crystal & space group & system & functional & remark & result \\
\hline
orthorhombic SrSnB$_2$S$_6$ & No. 42 & Ge$_{Sn}$ center, at the chemical potential limit most favorable to the defect & ML-r²SCAN+rVV10 with HSE06 band edges & further charges may be stable & defect formation energy with E$_F$ halfway between the VBM and CBM 0.10 eV \\
orthorhombic RaLiLaTe$_3$ & No. 63 & - & ML-r2SCAN meta-GGA & - & enthalpy of formation -1.78 eV per atom \\
film of MgIn on 6H-SiC (0001) & - & - & ML-r²SCAN with HSE06 band edges & this method failed a lab check & Schottky barrier to the conduction band 1.12 eV \\
PbHf0.75Ge0.25O3/Ba0.5Sr0.5Hf0.25Ti0.75O3 on LaScO3(001) & - & - & an ML model of a dielectric-dependent hybrid+SOC & this method failed a lab check & conduction-band offset (Ba$_{0.5}$Sr$_{0.5}$Hf$_{0.25}$Ti$_{0.75}$O$_3$ minus PbHf$_{0.75}$Ge$_{0.25}$O$_3$) -0.53 eV \\
Ti$_2$AlC (0001) grown on Li$_3$As (0001) & - & - & ML-r²SCAN+rVV10 & this method failed a lab check & ideal work of separation 1.48 J/m² \\
monoclinic SrY$_4$O$_7$ & No. 15 & - & ML-r²SCANh & without LO-TO splitting & ω$_{max}$(Γ) 642 1/cm \\
hexagonal TbTa(10-12) surface & No. 187 & - & ML-r2SCAN meta-GGA & - & E$_{surf}$ 1.37 J/m² \\
Al0.6875Ga0.3125N/Mg0.25Zn0.75O on GaN(0001) & - & - & ML-HSE06+SOC & this method failed a lab check & conduction-band offset (Mg$_{0.25}$Zn$_{0.75}$O minus Al$_{0.6875}$Ga$_{0.3125}$N) -0.89 eV \\